Surrogate-model predictions

| Compound | Space group | Case | Functional | Remark | Result |
|---|---|---|---|---|---|
| 4H-SiC | - | Al on Si's site next to Sn on C's site | ML-predicted HSE06 | - | binding energy of the +2 complex 1.4 eV |
| zircon-type hafnium orthosilicate | - | migration of the vanadium interstitial, q=+3 | ML-r2SCAN | - | migration barrier 0.76 eV |
| wurtzite ZnO | - | single S atom replacing O with a single O atom replacing Zn as its nearest neighbour | ML-predicted HSE06 | shallow levels aren't counted | +1/0 ionization level above the VBM 1.12 eV |
| bixbyite In2O3 | - | nearest-neighbour configuration of an extra Cr atom between lattice sites and Mo on the In sublattice | ML-predicted HSE06 | - | binding energy (positive if they attract) (Mo_In(+2) + Cr_i(+2) → Mo_In–Cr_i(+4)) -1.3 eV |
| A-La2O3 | - | As on La's site next to Hf on La's site | ML-HSE06 | shallow levels aren't counted | energy of the -1/-3 transition above the valence band top 4.33 eV |
| monoclinic ZrO2 | P21/c | Sb replacing a Zr atom next to Ta on the Zr site | estimated HSE06 | - | charge-neutral pair binding energy 1.58 eV |
| diamond cubic Si | - | interstitial vanadium next to a substitutional Te dopant | surrogate HSE06 | - | association energy (> 0 is attractive) for Te_{Si}⁰ + vanadium_{i}⁰ -> (Te_{Si}-vanadium_{i})⁰ 0.98 eV |
| polar orthorhombic HfO2 | - | complex of magnesium at a hafnium site and a lithium interstitial | ML-HSE06 | shallow levels aren't counted | +2/+1 level relative to the VBM 0.52 eV |
| wurtzite AlN | - | first-neighbour pair formed by the Fe_Al substitutional defect and the C-on-N substitution | surrogate HSE06 | - | reaction energy gain for C_N(-1) + Fe_Al(-1) → C_N–Fe_Al(-2) -0.71 eV |
| SiGe, ordered as zinc blende (the real alloy is random) | - | Ag on the Si sublattice with an extra H atom between lattice sites as its nearest neighbour | estimated HSE06 | - | reaction energy gain for Ag_Si(-1) + H_i(-1) → Ag_Si–H_i(-2) 0.57 eV |
| Al2O3 | R-3c | interstitial Ru diffusion, corundum, charge +3 | estimated r2SCAN | - | rate-limiting migration barrier 4.08 eV |
| CuAu-I ordered InGaAs2 | P-4m2 | B_In-S_As pair, an ordered alloy | estimated HSE06 | - | charge-neutral pair binding energy -0.21 eV |
| zinc-blende GaAs | F-43m | Ti on Ga's site next to interstitial N | surrogate HSE06 | shallow levels aren't counted | charge transition level (+1/0) below the conduction band minimum 1.21 eV |
| HfZrO4 | Pc | Re_Hf substitutional defect and the Al-on-Hf substitution side by side, an ordered alloy | ML-estimated HSE06 | - | pair binding energy at total charge -5 -0.26 eV |
| BeO | - | interstitial Br atom carrying total charge +1, wurtzite | estimated r2SCAN | - | migration energy 1.86 eV |
| ZrSiO4 | - | Ta interstitial in the +5 charge state, zircon-type | ML-estimated HSE06 | - | diffusion barrier 1.07 eV |